Surrogate-model predictions

Formula; Method; Remark; Result
In(101) grown on CdSnAs₂(110); ML-r2SCAN+rVV10; this method failed a lab check: work of separation; ideal work of separation (W_sep) 0.8 J/m^2
CdF₂(110) (fluorite structure) with a Sn(100) overlayer; ML-r2SCAN+rVV10; this method failed a lab check: a work of adhesion's change between two substrates; separation work 0.7 J/m^2
TmIn₃(110) grown on K₂S(111); ML-r2SCAN+rVV10; this method failed a lab check: work of separation; ideal work of separation (W_sep) 0.55 J/m^2
SrMoO₃(110) (cubic perovskite structure) with an Y(0001) overlayer; ML-r2SCAN+rVV10; this method has passed no lab check, and failed one on pairs that react; separation work 3 J/m^2
Pm-3m TiRu(110) on Fd-3m MgCu2(111); ML-r2SCAN+rVV10; -; ideal work of separation (W_sep) 3.7 J/m^2
LaGaO₃(100) (orthorhombic perovskite structure) with a Tl(0001) overlayer; ML-r2SCAN+rVV10; this method failed a lab check: a work of adhesion's change between two substrates; separation work 0.62 J/m^2
R-3m Sr2NI(10-14) on Pnnm FeP2(010); ML-r2SCAN+rVV10; -; ideal work of separation (W_sep) 0.61 J/m^2
CoSn(0001) grown on SrSn(010); ML-r2SCAN+rVV10; -; ideal work of separation (W_sep) 1.51 J/m^2
FeNi(101) grown on monoclinic Ga₂O₃(100); ML-r2SCAN+rVV10; this method failed a lab check: work of separation; ideal work of separation (W_sep) 1.1 J/m^2
Na₃P(0001) grown on SrCuAs(101̄0); ML-r2SCAN+rVV10; -; ideal work of separation (W_sep) 0.99 J/m^2
Im-3m Nb(110) on R32 Ni3S2(10-11); ML-r2SCAN+rVV10; -; ideal work of separation (W_sep) 3.51 J/m^2
Si₃N₄(0001) (β-silicon nitride structure) with a Sr(001) overlayer; ML-r2SCAN+rVV10; this method failed its lab check; separation work 1.78 J/m^2
Ir₂P(100) grown on Zr₃Te(110); ML-r2SCAN+rVV10; -; ideal work of separation (W_sep) 6.25 J/m^2
ZrN(100) grown on Nb₂GaC(101̄0); ML-r2SCAN+rVV10; -; ideal work of separation (W_sep) 2.8 J/m^2
Ta(110) grown on FeRh(100); ML-r2SCAN+rVV10; -; ideal work of separation (W_sep) 4.41 J/m^2
SrSnO₃(101) grown on NaErS₂(101̄4); ML-r2SCAN+rVV10; -; ideal work of separation (W_sep) 1.74 J/m^2
Rb₂O(110) grown on Ga₂AsP(112) [zincblende (110)]; ML-r2SCAN+rVV10; -; ideal work of separation (W_sep) 0.59 J/m^2
Au(110) grown on MgSiN₂(010); ML-r2SCAN+rVV10; this method failed a lab check: work of separation; ideal work of separation (W_sep) 1.26 J/m^2
Zr(101̄0) grown on PtTe₂(0001); ML-r2SCAN+rVV10; -; ideal work of separation (W_sep) 2.49 J/m^2
P42/mnm IrO2(110) on P4/nmm ZrS(001); ML-r2SCAN+rVV10; -; ideal work of separation (W_sep) 2.82 J/m^2
ScPt(110) grown on LaH₂(110); ML-r2SCAN+rVV10; -; ideal work of separation (W_sep) 1.42 J/m^2
SmRh(110) grown on Hf₂N₂S(011̄1); ML-r2SCAN+rVV10; this method failed a lab check: work of separation; ideal work of separation (W_sep) 1.92 J/m^2
IrO₂(110) grown on CuPN₂(101); ML-r2SCAN+rVV10; this method failed a lab check: work of separation; ideal work of separation (W_sep) 1.43 J/m^2
Ir₂P(111) grown on HoN(100); ML-r2SCAN+rVV10; this method failed a lab check: work of separation; ideal work of separation (W_sep) 2.42 J/m^2